Estimated by a model fitted to DFT

## NbBO4(110) [I41/amd]/MgF2(101) [P42/mnm]
surrogate r2SCAN+rVV10 results
interface separation energy: 1.31 J/m^2

## V6Si5(011) [Ibam]/Cu3VS4(110) [P-43m]
surrogate r2SCAN+rVV10 results
remark: this method failed a lab check: work of separation
interface separation energy: 1.82 J/m^2

## MgAu(100) [Pm-3m]/NaScO2(10-14) [R-3m]
surrogate r2SCAN+rVV10 results
remark: this method failed a lab check: work of separation
interface separation energy: 1.48 J/m^2

## HfMo2(110) [Fd-3m]/BaPd(010) [Cmcm]
surrogate r2SCAN+rVV10 results
interface separation energy: 1.96 J/m^2

## Ni3Si(100) [Pm-3m]/TmOI(001) [P4/nmm]
surrogate r2SCAN+rVV10 results
remark: this method failed a lab check: work of separation
interface separation energy: 0.96 J/m^2

## Ti(10-10) [P63/mmc]/ScAuSn(100) [F-43m]
surrogate r2SCAN+rVV10 results
remark: this method failed a lab check: work of separation
interface separation energy: 3.25 J/m^2

## In(001) [I4/mmm]/SiO2(01-11) [P3221]
surrogate r2SCAN+rVV10 results
remark: this method failed a lab check: work of separation
interface separation energy: 0.96 J/m^2

## I41/amd WB(112) on Cmce KO(111)
surrogate r2SCAN+rVV10 results
remark: this method failed a lab check: work of separation
interface separation energy: 0.6 J/m^2

## V3B4(112) [Immm]/NiSi(001) [Pnma]
surrogate r2SCAN+rVV10 results
interface separation energy: 3.28 J/m^2

## Ni2Si(100) [Pnma]/Ca3SiO(100) [Pnma]
surrogate r2SCAN+rVV10 results
remark: this method failed a lab check: work of separation
interface separation energy: 2.19 J/m^2

## W(111) [Im-3m]/ScPd3(100) [Pm-3m]
surrogate r2SCAN+rVV10 results
interface separation energy: 4.02 J/m^2

## Pt2Si3(0001) [P63/mmc]/IrO2(101) [P42/mnm]
surrogate r2SCAN+rVV10 results
interface separation energy: 3.14 J/m^2

## R-3m NaRhO2(0001) on P63/mmc Na3Sb(0001)
surrogate r2SCAN+rVV10 results
interface separation energy: 1.35 J/m^2

## Fd-3m Bi2Ru2O7(111) on R-3m SrSn2As2(0001)
surrogate r2SCAN+rVV10 results
interface separation energy: 1.01 J/m^2

## YGa2(10-11) [P6/mmm]/TaAs2(20-1) [C2/m]
surrogate r2SCAN+rVV10 results
interface separation energy: 2.11 J/m^2

## Pnma Pd3B(001) on P21/c ZnAs2(100)
surrogate r2SCAN+rVV10 results
remark: this method failed a lab check: work of separation
interface separation energy: 1.51 J/m^2

## NbIr3(110) [Pm-3m]/Y6WO12(11-20) [R-3]
surrogate r2SCAN+rVV10 results
remark: this method failed a lab check: work of separation
interface separation energy: 1.76 J/m^2

## PtSe2(0001) [P-3m1]/AlPO4(0001) [P3121]
surrogate r2SCAN+rVV10 results
remark: this method failed a lab check: work of separation
interface separation energy: 0.32 J/m^2

## Pnma SrCaSi(001) on Cmc21 Mg2PN3(100)
surrogate r2SCAN+rVV10 results
interface separation energy: 0.96 J/m^2

## KZnF3(100) [Pm-3m]/KMgF3(100) [Pm-3m]
surrogate r2SCAN+rVV10 results
interface separation energy: 1.38 J/m^2

## Ti2O(10-10) [P-3m1]/Ag2SO4(001) [Fddd]
surrogate r2SCAN+rVV10 results
remark: this method failed a lab check: work of separation
interface separation energy: 3.41 J/m^2

## MoSi2(001) [I4/mmm]/Ca4As2O(001) [I4/mmm]
surrogate r2SCAN+rVV10 results
remark: this method failed a lab check: work of separation
interface separation energy: 1.19 J/m^2

## ZrO2(110) [Fm-3m]/Lu2Ti2O7(100) [Fd-3m]
surrogate r2SCAN+rVV10 results
interface separation energy: 1.77 J/m^2

## Ir(111) on top of ThO2(111)
surrogate r2SCAN+rVV10 results
remark: this method failed a lab check: a work of adhesion's change between two substrates
work of interfacial separation per unit area: 1.31 J/m^2